Machine-learning estimates, not calculations

Task: estimate the ML-predicted r2SCAN+rVV10 result for P4/mbm Hf3Si2(110) on Fm-3m Co2MnGa(110).
Answer: work of separation per unit area 4.12 J/m2

Q: What does ML-predicted r2SCAN+rVV10 give for a Pa-3 SrN2O6 (111)/Pnma gadolinium orthogallate (110) junction?
A: The work of separation per unit area is 1.04 J/m2.

Task: estimate the ML-predicted r2SCAN+rVV10 result for P63/mmc NiAs(10-10) on P-3m1 SrMg2Bi2(10-11) (remark: this method failed a lab check: work of separation).
Answer: work of separation per unit area 0.8 J/m2

Task: estimate the ML-predicted r2SCAN+rVV10 result for a Fm-3m scandium dodecaboride (110)/Im-3m tungsten (110) junction.
Answer: work of separation per unit area 4.81 J/m2

Q: What does ML-predicted r2SCAN+rVV10 give for Pnma PtSi(100) on P-3m1 Zr5Te6(10-10)?
A: The work of separation per unit area is 1.76 J/m2.

Task: estimate the ML-predicted r2SCAN+rVV10 result for F-43m GaAs(110) on Amm2 KNbO3(010).
Answer: work of separation per unit area 0.96 J/m2

Task: estimate the ML-predicted r2SCAN+rVV10 result for a Cmcm zirconium disilicide (010)/P-3m1 silver subfluoride (10-10) junction.
Answer: work of separation per unit area 2.75 J/m2

Q: What does ML-predicted r2SCAN+rVV10 give for Im-3 IrAs3(100) on Pbca PdSe2(001)?
A: The work of separation per unit area is 0.67 J/m2.

Q: What does ML-predicted r2SCAN+rVV10 give for P-6m2 WC(11-20) on Pm-3m LuMg(110)?
A: The work of separation per unit area is 4.09 J/m2.

Task: estimate the ML-predicted r2SCAN+rVV10 result for rhombohedral MoB2-type molybdenum diboride (01−12) with a tin (100) overlayer (remark: this method has passed no lab check, and failed one on pairs that react).
Answer: interface separation energy 2.23 J/m2

Q: What does ML-predicted r2SCAN+rVV10 give for a P63/mmc Pm (0001)/P21/m tantalum triselenide (10-1) junction?
A: The work of separation per unit area is 2.56 J/m2.

Task: estimate the ML-predicted r2SCAN+rVV10 result for P4/mmm FePd(001) on Fm-3m ZrC(100).
Answer: work of separation per unit area 3.55 J/m2

Q: What does ML-predicted r2SCAN+rVV10 give for P63/mmc C(0001) on P-62m CaAgAs(0001) (remark: this method failed a lab check: work of separation)?
A: The work of separation per unit area is 0.32 J/m2.

Q: What does ML-predicted r2SCAN+rVV10 give for a P4/nmm indium bismuthide (001)/R-3c gallium fluoride (10-14) junction (remark: this method failed a lab check: work of separation)?
A: The work of separation per unit area is 0.53 J/m2.

Task: estimate the ML-predicted r2SCAN+rVV10 result for a Pnma nickel monosilicide (001)/P6/mmm scandium diboride (10-11) junction.
Answer: work of separation per unit area 2.96 J/m2

Task: estimate the ML-predicted r2SCAN+rVV10 result for a P42/mnm molybdenum dioxide (001)/P63/mmc technetium (0001) junction.
Answer: work of separation per unit area 2.47 J/m2